Surrogate-model predictions

{"formula": "rhombohedral LaAlO3", "case": "Si-on-O substitution adjacent to Li on the La sublattice", "xc": "surrogate HSE06", "binding energy of the complex formed via Li_La(0) + Si_O(+6) → Li_La–Si_O(+6) [eV]": 3.29}
{"formula": "SiGe, ordered as zinc blende (the real alloy is random)", "case": "Sb replacing a Si atom paired with an extra, interstitial Ni atom", "xc": "estimated HSE06", "complex binding energy, Sb_Si(+1) + Ni_i(0) → Sb_Si–Ni_i(+1) [eV]": 0}
{"formula": "HfZrO4", "sg": "Pc", "case": "Br on O's site next to In on Zr's site, an ordered alloy", "xc": "estimated HSE06", "binding energy for E_F pinned at the host's own trapped hole's level [eV]": 0.61}
{"formula": "zinc-blende GaAs", "case": "Fe at a site normally held by Ga adjacent to one N atom in place of a host As atom", "xc": "surrogate HSE06", "E_B (neutral) [eV]": 0.24}
{"formula": "wurtzite GaN", "case": "complex of the P-on-N substitution and a single K interstitial at nearest-neighbour separation", "xc": "ML-estimated HSE06", "binding energy of the neutral pair [eV]": 0.18}
{"formula": "monoclinic ZrO2", "case": "one Ga atom in place of a host O atom in the first coordination shell of the F_O substitutional defect", "xc": "ML-predicted HSE06", "E_B (neutral) [eV]": 2.48}
{"formula": "ceria (CeO2)", "case": "Zn on Ce's site next to interstitial Co", "xc": "ML-estimated HSE06", "remark": "shallow levels aren't counted", "thermodynamic +2/+1 level above the valence band [eV]": 0.94}
{"formula": "ZnTe", "sg": "F-43m", "case": "substitutional phosphorus on the zinc sublattice next to a W_Zn substitution", "xc": "ML-estimated HSE06", "remark": "shallow levels aren't counted", "transition level above valence band (+2/+1) [eV]": 0.54}
{"formula": "bixbyite In2O3", "case": "Sr_In-O_i pair", "xc": "surrogate HSE06", "binding energy for Sr_In(-1) + O_i(0) → Sr_In–O_i(-1) [eV]": 0.43}
{"formula": "m-HfO2", "case": "1NN complex of a vacancy on the O sublattice with N at an interstitial site", "xc": "estimated HSE06", "remark": "shallow levels aren't counted", "+1/-1 level relative to the VBM [eV]": 3.05}
{"formula": "β-Si3N4", "case": "Ge_Si substitutional defect and Re at a site normally held by Si on neighbouring sites", "xc": "ML-estimated HSE06", "remark": "shallow levels aren't counted", "location of ε(-1/-2) above the valence band edge [eV]": 4.83}
{"formula": "InGaZnO4", "sg": "P2/m", "case": "germanium substituting for indium next to silicon replacing a gallium atom, an ordered alloy", "xc": "ML-estimated HSE06", "binding energy of the neutral pair [eV]": -0.28}
{"formula": "β-Ga2O3", "case": "Fe_Ga-F_i pair", "xc": "estimated HSE06", "remark": "shallow levels aren't counted", "0/-1 level, VBM-referenced [eV]": 1.53}
{"formula": "Ge-I", "case": "Ga_Ge-Zn_Ge pair", "xc": "ML-estimated HSE06", "Fermi-level-dependent binding energy at the valence band's top [eV]": -0.11}
{"formula": "4H-SiC", "case": "substitutional Al on the Si sublattice paired with a N_i interstitial", "xc": "estimated HSE06", "remark": "shallow levels aren't counted", "+1/0 thermodynamic level (from VBM) [eV]": 0.53}
{"formula": "rock-salt MgO", "case": "carbon in place of one oxygen atom paired with a cobalt interstitial", "xc": "estimated HSE06", "remark": "shallow levels aren't counted", "ε(+1/0) measured down from the conduction band edge [eV]": 3.13}
{"formula": "InP", "sg": "F-43m", "case": "0 state of Ti on interstitial sites, zinc-blende", "xc": "estimated r2SCAN", "kinetic barrier to long-range diffusion [eV]": 1.14}
{"formula": "zinc-blende CdTe", "case": "0 state of C atom at an interstitial site", "xc": "surrogate r2SCAN", "migration barrier [eV]": 0.77}
{"formula": "corundum (Al2O3)", "case": "Be on Al's site next to Ge on Al's site", "xc": "ML-predicted HSE06", "remark": "shallow levels aren't counted", "0/-2 thermodynamic level (from VBM) [eV]": 6.08}
{"formula": "2H-MoS2", "sg": "P63/mmc", "case": "extra H atom between lattice sites next to an interstitial Cl atom", "xc": "ML-estimated HSE06", "pair binding energy for a Fermi level at the conduction band's bottom [eV]": 0.76}
{"formula": "alpha-quartz SiO2", "sg": "P3221", "case": "Li_i-Li_i complex", "xc": "ML-HSE06", "remark": "shallow levels aren't counted", "+2/0 level, VBM-referenced [eV]": 4.97}
{"formula": "zinc-blende BAs", "case": "indium replacing a boron atom beside indium replacing a boron atom", "xc": "ML-estimated HSE06", "binding energy in the neutral charge state [eV]": -0.28}
{"formula": "zinc-blende GaP", "sg": "F-43m", "case": "P vacancy next to the Cl_i defect", "xc": "ML-estimated HSE06", "neutral binding energy [eV]": 2.43}
{"formula": "tetragonal SnO", "case": "complex of La in place of one Sn atom and Zr on the Sn site", "xc": "estimated HSE06", "binding energy with pair and constituents neutral [eV]": 0.08}